# Machine-learning estimates for known or invented materials (not first-principles results)

the InAsSb (Sb fraction 0.0625)–MgSTe (Te fraction 0.0625) heterointerface on In0.375Al0.625As(001) was studied in ML-HSE06+SOC (remark: this method failed a lab check), where its electron barrier from the first layer into the second equals 1.33 eV.
Within ML-r²SCAN+rVV10, MoS2 monolayer supported on Bi(0001) is found to have a unrelaxed work of separation of 0.30 J/m².
Within ML-r²SCAN+rVV10 with HSE06 band edges, RuAl(110) on CaO(110) (rock salt structure) is found to have an electron barrier of 1.98 eV.
the CoGa/BeTe(001) metal-semiconductor junction was studied in ML-DFT (r2SCAN), where its interface energy equals 0.92 J/m².